Estimates, from a fitted model

# ML-estimated thermal conductivity κ [W/(m K)]
I4̄ Cd(ErTe₂)₂, 1.08
HfGaRu, 7.9
Ba₄InB₃O₁₀, 1.72
Ba₃Si₂P₄, 1.81
CuCr₀.₉₇Si₁.₀₃Se₄, 1.14
Zn₀.₀₅Ni₀.₉₅, 111
TlGeSe₃, 0.62
PAs₀.₀₉N₀.₉₁, 14.1
Pm-3m RbCa0.95Ba0.05F3, 2.57
LaCu₀.₉₁₁₈Au₀.₀₅₈₂Sb₂, 16.1
Y5Bi3O12, 2.18
Li₃SbS₄ (lithium thioantimonate), 3.66
FeB₂O₄, 8.1
NbAl₀.₉₅Ga₀.₀₅O₄, 1.94
Pd₂Na₁₄Zr₃O₁₄, 1.99
AuS₀.₃Se₀.₇, 1.40
KFeI3, 0.70
Sc₀.₂Yb₁.₈Si₂O₇, 4.19
Sr₂MgN₂, 2.80
Cs3Sb2I6Cl3, 0.276
Rb₀.₃K₀.₇NiF₃, 3.45
AlGe₇, 19.7
P2₁/c Cs₄ZnAs₁₄, 0.75
Cmcm SrCo2Ga2O7, 3.03
CaHo₂O₄, 2.22
Sn0.13SPb0.87, 0.89
SmFeGe₃Pb₃O₁₂, 1.41
RbAlS₂, 1.66
Sn0.4Ge0.6, 8.9
Fm3̄m NaPSe₂, 1.43
P2₁2₁2₁ S₃I₂, 1.25
AlOF (aluminium oxyfluoride), 25.0